Surrogate-model predictions for real and hypothetical materials (not calculations):

ML-r²SCAN run on monoclinic Na3BO3 (trisodium orthoborate) [P21/c, no. 14] finished: shear modulus of elasticity = 26.7 GPa
ML-r2SCAN+rVV10 run on RbH2SeI [P21/c] finished: bulk modulus K = 10.4 GPa
ML-r²SCAN run on orthorhombic Ba3Cu [Cmcm, no. 63] finished: formation energy per atom = 0.03 eV per atom
ML-r2SCAN+rVV10 with HSE06 band edges run on V(110)–monolayer GeSe interface (remark: this method failed a lab check) finished: barrier height ΦBn = 1.02 eV
ML-r2SCAN+rVV10 run on monoclinic Sn5Te6 [C2/m, no. 12], (20-1) slab finished: E_surf = 0.33 J m-2
ML-r2SCAN+rVV10 run on hexagonal KMo2N3 [P63/mmc, no. 194] finished: estimated band-gap energy = 0.00 eV
ML-r2SCAN+rVV10 with HSE06 band edges run on Ni3Sn4(001) (C2/m) contact to InGaO3(0001) (P63/mmc) (remark: this method failed a lab check) finished: barrier height ΦBn = -0.11 eV
ML-r²SCAN run on cubic In3ClF2 [P213, no. 198] finished: average electron effective mass = 0.78 m₀
ML-DD-r2SCANH with spin-orbit coupling run on Sr2AlTaO6 [Fm-3m] finished: estimated band-gap energy = 6.30 eV
ML-HSE run on monoclinic BiPO4 (bismuth orthophosphate) [P21/m, no. 11], (010) slab, from the bulk band edges finished: E_vac − E_VBM = 8.44 eV
ML-r2SCAN+rVV10 run on amorphous Te-Si-Ge-Se (30 at.% Si, 19 at.% Ge and 9 at.% Se, balance Te) (remark: a learned potential made the glass) finished: density ρ = 4.43 g/cm^3
ML-r2SCAN+rVV10 run on monoclinic MgZn2Te3 [Cc, no. 9] finished: Tr(κL)/3 of the isotopically pure material at room temperature (BTE, r2SCAN functional) = 11.8 W/mK